Sr(111)/La-terminated La2SiO5(010) / ML-r2SCAN+rVV10 (remark: this method failed a lab check) / interface separation energy: 0.89 J/m²
BaPdIn2Ge in I4mm, (110) surface / ML-RPBE / CO adsorption energy using the revised PBE functional of Hammer, Hansen and Nørskov: -0.62 eV
Sr0.5Ca0.5Zr0.75Ti0.25O3/BaxSr1−xTiO3 (x = 0.5) heterostructure, (001) orientation, at the in-plane lattice constant of Ba0.5Sr0.5Hf0.25Sn0.75O3 / an ML model of a dielectric-dependent hybrid with spin–orbit coupling (remark: this method failed a lab check) / valence band offset E_v(first layer) − E_v(second layer): -0.70 eV
F-doped Al at 450 K / ML-DFT-r2SCAN / grain boundary segregation free energy: -0.78 eV
Ru(10-11) contact to WSi2N4 monolayer / ML-r2SCAN+rVV10 with HSE06 band edges (remark: this method failed a lab check) / Schottky barrier to the conduction band: 0.61 eV
HfMoN2 in P6_3/mmc, neutral N monovacancy, N-rich limit / ML-DFT-r2SCAN / formation enthalpy: 0.88 eV
La7YTe2S6O4 in Cmc2_1 / ML-DFT-HSE06 / predicted band gap: 2.16 eV
melt-quenched amorphous ZrBaOx (Zr:Ba = 82:18) / ML-r2SCAN+rVV10 (remark: a learned potential made the glass) / Young modulus: 107 GPa
a-Al2O3 with a GaY overlayer / ML-DFT-r2SCAN (remark: a learned potential made the glass) / unrelaxed W_sep: 2.74 J/m²
melt-quenched amorphous La–Sb–S (13 at.% La, 18 at.% Sb and 69 at.% S) / ML-r2SCAN+D3 (remark: a learned potential made the glass) / predicted E_g excluding tail states: 1.64 eV
melt-quenched amorphous Sr–As–S (35 at.% Sr, 28 at.% As and 37 at.% S) / ML-r2SCAN+rVV10 (remark: a learned potential made the glass) / Young modulus: 35.5 GPa
ZnAs2Cl2 in P2/m, (10-1) surface / ML-r2SCAN+D4 / E_surf: 0.27 J/m²